Estimated by a model fitted to DFT

Task: estimate the ML-estimated HSE06 result for the O monovacancy adjacent to Se substituting for O in monoclinic HfO2 in P21/c (remark: shallow levels aren't counted).
Answer: ε(+8/+6) above the valence band maximum 0.33 eV

Q: What does ML-predicted HSE06 give for In on Zr's site next to Ti on Hf's site in Hf0.5Zr0.5O2 in hafnia's polar orthorhombic form, with Hf and Zr in alternate (001) planes (remark: shallow levels aren't counted)?
A: The transition level for -1/-2 relative to the VBM is 3.91 eV.

Task: estimate the estimated HSE06 result for an interstitial K atom as a nearest neighbour of Fe on the Si sublattice in α-quartz SiO2 in P3221 (remark: shallow levels aren't counted).
Answer: (0/-2) level measured from the valence band maximum 7.2 eV

Q: What does estimated HSE06 give for P substituting for Si paired with the Si vacancy in 4H-SiC in P63mc (remark: shallow levels aren't counted)?
A: The E(0/-1) − E_VBM is 1.85 eV.

Q: What does ML-HSE06 give for a complex of interstitial vanadium and Ca incorporated on the Al sublattice in α-aluminum oxide in No. 167 (remark: shallow levels aren't counted)?
A: The transition level ε(+/0) measured from the VBM is 4.61 eV.